Approximate values from a learned model:

TlBa3VO6 (R-3c) was studied in ML-DFT (PBEsol), where its bulk modulus equals 87 GPa.
Within ML-DFT (r2SCAN), La3Pt2Nb7 (R-3m) is found to have a bulk modulus of 120 GPa.
Within ML-DFT (r2SCAN), CuAu3 (Pm-3m) is found to have a bulk modulus of 156 GPa.
Ca4IrSn2 (C2/m) was studied in ML-DFT (r2SCAN), where its bulk modulus equals 42.0 GPa.
RbMgBO3 (P213) was studied in ML-DFT (r2SCAN), where its bulk modulus equals 62 GPa.
Within ML-DFT (r2SCAN), WRhPt (Pnma) is found to have a bulk modulus of 310 GPa.
Within ML-r²SCAN+U, BaCu(AsO4)F (P212121) is found to have a bulk modulus of 76 GPa.
Within ML-DFT (r2SCAN), V3S (R-3c) is found to have a bulk modulus of 206 GPa.